Surrogate-model predictions

Calculations on a NaCl-type HgPo (110)/hexagonal Nb<sub>3</sub>Se<sub>4</sub> (10-10) junction with ML-r2SCAN+rVV10 yield an ideal work of separation (W<sub>sep</sub>) of 1.09 J m-2.
With ML-r2SCAN+rVV10, we obtain for a monoclinic Ga<sub>2</sub>O<sub>3</sub> (100)/cubic SrTe (100) junction an ideal work of separation (W<sub>sep</sub>) of 0.47 J m-2.
With ML-r2SCAN+rVV10, we obtain for a trigonal AgScSe<sub>2</sub> (10-10)/trigonal Nd<sub>2</sub>O<sub>2</sub>Se (0001) junction an ideal work of separation (W<sub>sep</sub>) of 1.25 J m-2.
With ML-r2SCAN+rVV10, we obtain for Zn (0001) on top of IrO<sub>2</sub> (100) (remark: this method has passed no lab check, and failed one on pairs that react) a separation work of 2.51 J m-2.